Estimates for ideal, clean interfaces

| crystal | theory | remark | work of separation [J/m²] |
|---|---|---|---|
| CsCl-type HoHg(100) grown on cubic AuZn(100) | surrogate r²SCAN+rVV10 | - | 3.17 |
| Td-WTe2(001) grown on orthorhombic vanadium monoboride (010) | surrogate r²SCAN+rVV10 | - | 1.98 |
| cubic CoGa(110) grown on monoclinic Ni3Sn4(100) | surrogate r²SCAN+rVV10 | - | 2.78 |
| hexagonal cadmium selenide (10-10) grown on hexagonal beryllium oxide (11-20) | surrogate r²SCAN+rVV10 | - | 0.29 |
| cubic rhodium silicide (100) grown on fcc gold(100) | surrogate r²SCAN+rVV10 | - | 2.44 |
| Mo(110) on CaMoO4(112) (scheelite structure) | surrogate r²SCAN+rVV10 | this method failed a lab check: a work of adhesion's change between two substrates | 1.38 |
| Fm-3m Pt(111) on P21/c Bi2O3(010) | surrogate r²SCAN+rVV10 | this method failed a lab check: work of separation | 0.97 |
| tetragonal magnesium fluoride (100) grown on tetragonal lead titanate (100) | surrogate r²SCAN+rVV10 | - | 0.69 |
| orthorhombic Cu3Sn(001) grown on hexagonal magnesium diboride (0001) | surrogate r²SCAN+rVV10 | - | 2.54 |
| cubic TbHg(110) grown on hexagonal copper(II) sulfide (0001) | surrogate r²SCAN+rVV10 | - | 2.81 |
| Fm-3m PbF2(110) on F-43m SiC(110) | surrogate r²SCAN+rVV10 | - | 2.27 |
| hexagonal lanthanum bromide (10-10) grown on tetragonal lanthanum oxytelluride (103) | surrogate r²SCAN+rVV10 | - | 0.38 |
| monoclinic hafnium trisulfide (001) grown on cubic TbNiSb(110) | surrogate r²SCAN+rVV10 | - | 1.3 |
| orthorhombic barium zinc oxysulfide (001) grown on rhombohedral thorium(IV) nitride (0001) | surrogate r²SCAN+rVV10 | - | 0.74 |
| cubic titanium nitride (100) grown on orthorhombic copper cadmium germanium sulfide (010) | surrogate r²SCAN+rVV10 | this method failed a lab check: work of separation | 0.78 |
| cubic TaIr3(111) grown on titanium disilicide (001) (Fddd) | surrogate r²SCAN+rVV10 | - | 5.13 |
| Pm-3m YPd3(111) on P63/mmc C(0001) | surrogate r²SCAN+rVV10 | - | 0.65 |
| hexagonal dysprosium(0001) grown on titanium dioxide (110) (P4_2/mnm) | surrogate r²SCAN+rVV10 | this method failed a lab check: work of separation | 3.12 |
| cubic SrMg(100) grown on orthorhombic Nb3B4(001) | surrogate r²SCAN+rVV10 | - | 2.54 |
| orthorhombic IrGe(011) grown on orthorhombic perovskite SRO(010) | surrogate r²SCAN+rVV10 | - | 1.81 |
| cubic LaPb3(110) grown on cubic ScNiSb(110) | surrogate r²SCAN+rVV10 | this method failed a lab check: work of separation | 1.44 |
| cubic YNiBi(100) grown on NaCl-type lutetium nitride (100) | surrogate r²SCAN+rVV10 | - | 1.25 |
| B2 PrMg(100) grown on orthorhombic LaRh(010) | surrogate r²SCAN+rVV10 | - | 1.66 |
| trigonal CaMg2Sb2(10-11) grown on tetragonal magnesium hydride (110) | surrogate r²SCAN+rVV10 | - | 0.52 |
| tetragonal pentamolybdenum trisilicide (100) grown on cubic lead selenide (100) | surrogate r²SCAN+rVV10 | this method failed a lab check: work of separation | 1.96 |
| nickel(001)/zircon-type yttrium phosphate (100) stack | surrogate r²SCAN+rVV10 | this method failed a lab check: a work of adhesion's change between two substrates | 1 |
| hafnium oxide (010) (Pbca) grown on tetragonal potassium tetrafluoroaluminate (001) | surrogate r²SCAN+rVV10 | - | 0.26 |
| α-Al(100) grown on cubic rubidium chloride (100) | surrogate r²SCAN+rVV10 | this method failed a lab check: work of separation | 0.23 |
| trigonal Zr5Te6(11-20) grown on tetragonal indium bismuthide (001) | surrogate r²SCAN+rVV10 | - | 1.19 |
| Pnma GdGaO3(110) on I-42d CuGaSe2(101) | surrogate r²SCAN+rVV10 | - | 0.76 |
| cubic yttrium phosphide (100) grown on tetragonal copper cadmium tin sulfide (001) | surrogate r²SCAN+rVV10 | this method failed a lab check: work of separation | 1.07 |
| P6/mmm ZrB2(11-20) on Fm-3m LiCl(100) | surrogate r²SCAN+rVV10 | this method failed a lab check: work of separation | 0.96 |